# Learned estimates of DFT results for materials that may not exist

According to ML-r2SCAN with HSE06 band edges, a TiRu contact on 4H-SiC (000-1) (remark: this method failed a lab check) has an n-type Schottky barrier of 1.7 eV.
According to ML-r2SCAN+rVV10, a tetragonal YSi₂ (001)/SrBi₂Ta₂O₉ (100) stack (remark: this method failed a lab check) has an interfacial work of separation of 2.3 J m⁻².
According to ML-r²SCAN, Cu₆GeWS₈ [P6₃mc, no. 186] has a hole effective mass of 1.5 m0.
At the ML-r2SCAN+rVV10 level, the MgF₂ (101) (rutile type)–V (110) interface (remark: this method failed a lab check) shows an interfacial work of separation of 1.0 J m⁻².
At the ML-r2SCAN+rVV10 with HSE06 band edges level, As on Cd's site in Mg2CdAs2 [P63mc] (in the growth that favours it most) (remark: further charges may be stable) shows an energy of defect formation with the Fermi level at the gap centre of 1.5 eV.
At the ML-r²SCAN level, Mg₆U₂Mn₃WN₁₂ [R3m, no. 160] shows a formation energy from the elements of -1.1 eV per atom.
At the ML-HSE06 level, Ba₃YSnAuS₇(12-32) surface [R-3c, no. 167] (from the bulk band edges) shows a VBM depth below vacuum of 5.3 eV.
At the ML-r2SCAN+rVV10 with HSE06 band edges level, the LaGaO₃ (100) (orthorhombic perovskite type)–Ru (0001) interface shows an n-type Schottky barrier of 2.1 eV.
At the ML-HSE06 level, amorphous Si43Ir38Mg19 oxide (remark: a learned potential made the glass) shows an estimated bandgap with tail states of 4.1 eV.
At the ML-r2SCAN+rVV10 level, a BaMg₂Bi₂ (0001)/RuSe₂ (100) stack (remark: this method failed a lab check) shows an interfacial work of separation of 1.1 J m⁻².
According to ML-r²SCAN, Rh9Cu [P-3m1] has an incompressibility of 269 GPa.
At the ML-r²SCAN level, an amorphous SiO₂–HfO₂ dielectric stack incorporating a layer of Pb–Ti–O with cation fractions of 50% Pb and 50% Ti (remark: a learned potential made the glass; this method failed a lab check; the HfO2 is largely crystalline) shows a change in threshold voltage of -0.49 V.
According to ML-r²SCAN, a neutral zinc-site vacancy in Pd₃Au₃Zn₂ [P-62m, no. 189] (in the zinc-rich limit) has a formation energy of 1.7 eV.
According to ML-r2SCAN+rVV10 with HSE06 band edges, the InTaO₄ (010) (wolframite type)–CuPd (110) interface has an n-type Schottky barrier of 2.2 eV.
At the ML-r2SCAN+rVV10 level, Na3Cu4Te5Au [P21] (at 300 K) shows a lattice contribution to thermal conductivity in the isotopically pure limit of 0.4 W/m·K.
At the ML-r2SCAN+rVV10 level, Cu₃AsP [I4mm, no. 107] shows a shear modulus G of 29 GPa.
At the ML-r²SCAN level, U₈TiMo₂Ru [Pmmm, no. 47] shows an incompressibility of 176 GPa.
According to ML-r2SCAN+rVV10, a DyNiSb (110)/AgAlTe₂ (110) stack (remark: this method failed a lab check) has an interfacial work of separation of 1.5 J m⁻².
At the ML-r²SCAN level, YSc₄Si₄ [P2₁2₁2₁, no. 19] shows an incompressibility of 92 GPa.
At the ML-r²SCAN level, Al₄Ga₂W₃N₉ [P6mm, no. 183] shows an estimated band gap Eg of 0.0 eV.
At the ML-r2SCANh level, SrZn₂MoN₄ [P6₅22, no. 179] shows a total (electronic + ionic) dielectric constant of 15.
According to ML-r²SCAN, Cr₆Cu₂Si₁₂Mo₃W(001) surface [P-42m, no. 111] has a surface formation energy of 2.0 J m⁻².
At the ML-HSE06 level, carbon incorporated on the oxygen sublattice in Sr₃Y₂Ge₃O₁₂ [P42₁2, no. 90] (remark: further charges may be stable) shows a (-/0) charge transition level above the VBM of 3.5 eV.
According to ML-r2SCAN+rVV10, RuAl(110) on Ta2C(0001) (anti-CdI2 structure) (remark: this method failed a lab check) has an interfacial work of separation of 5.4 J m⁻².
According to ML-r²SCAN, Nb3Cd2N [P4132] has a formation energy from the elements of -0.4 eV per atom.
According to ML-HSE06, Nb3Ni5Ag3OF26 [Cc] has an optical permittivity ε_opt of 2.5.
According to ML-r²SCAN, the (10-10) surface of Zn2AlO2P [P63mc] has a VBM depth below vacuum of 5.3 eV.
At the ML-r2SCAN+rVV10 level, Al₅Hg₃I₂Cl₂₄ [C2/m, no. 12] shows an estimated band gap Eg of 0.7 eV.
According to ML-r2SCAN+D4, a (010)-oriented surface of UPO₃(AsO₄)(SeO₄) [P-1, no. 2] has a VBM depth below vacuum of 8.7 eV.
At the ML-HSE06 level, Sr₄Ca₃InAg₂As₈Ir₆ [P-4m2, no. 115] shows an estimated band gap Eg of 0.0 eV.
According to ML-r²SCAN, La₃Cu₃Al₈ [Immm, no. 71] has a free-carrier plasma frequency of 2.8 eV.
At the ML-r2SCAN+rVV10 level, a Cu (100)/CaCN₂ (11-20) stack (remark: this method failed a lab check) shows an interfacial work of separation of 0.8 J m⁻².